Estimated by a model fitted to DFT

- ordered Hf₀.₅Zr₀.₅O₂ (Pc, monoclinic), pair made of an As dopant on a Hf site and a W dopant on a Hf site, alloy with ordered site occupancy: surrogate HSE06 (remark: shallow levels aren't counted) transition level above valence band (+1/0) 3.28 eV
- alpha-quartz SiO2 (P3221), F on O's site next to Fe on Si's site: ML-HSE06 (remark: shallow levels aren't counted) transition level above valence band (0/-2) 6.44 eV
- monoclinic HfO₂, pair made of a Mn dopant on a Hf site and a Sn dopant on a Hf site: estimated HSE06 (remark: shallow levels aren't counted) transition level above valence band (+1/0) 1.12 eV
- wurtzite GaN (P6₃mc, hexagonal), pair made of Fe at an interstitial site and a Ga self-interstitial: ML-predicted HSE06 (remark: shallow levels aren't counted) transition level above valence band (+2/+1) 2.13 eV
- rutile (TiO₂), pair made of a La dopant on a Ti site and Cu at an interstitial site: estimated HSE06 (remark: shallow levels aren't counted) transition level above valence band (+1/0) 1.76 eV
- alpha-Al₂O₃ (R3̄c, rhombohedral), pair made of Cl at an interstitial site and Cu at an interstitial site: ML-predicted HSE06 (remark: shallow levels aren't counted) transition level above valence band (+3/+2) 2.03 eV
- 4H-SiC (P6₃mc, hexagonal), pair made of C on the Si site and a Cd dopant on a C site: ML-predicted HSE06 (remark: shallow levels aren't counted) transition level above valence band (+2/+1) 0.27 eV
- wurtzite ZnO (P6₃mc, hexagonal), pair made of a Ta dopant on a Zn site and Cu at an interstitial site: surrogate HSE06 (remark: shallow levels aren't counted) transition level above valence band (+3/+2) 1.67 eV
- tetragonal SrTiO3 (I4/mcm), Se on O's site next to Y on Sr's site: surrogate HSE06 (remark: shallow levels aren't counted) transition level above valence band (+7/+5) 0.6 eV
- CuAu-I ordered In₀.₅Ga₀.₅As (P4̄m2, tetragonal), pair made of a vacant Ga site and N at an interstitial site, alloy with ordered site occupancy: surrogate HSE06 (remark: shallow levels aren't counted) transition level above valence band (0/-1) 0.34 eV
- monoclinic ZrO2 (P21/c), Ca on Zr's site next to Na on Zr's site: estimated HSE06 (remark: shallow levels aren't counted) transition level above valence band (-1/-3) 1.56 eV
- rutile SnO₂, pair made of a B dopant on a Sn site and a Ti dopant on a Sn site: ML-estimated HSE06 (remark: shallow levels aren't counted) transition level above valence band (+2/+1) 0.32 eV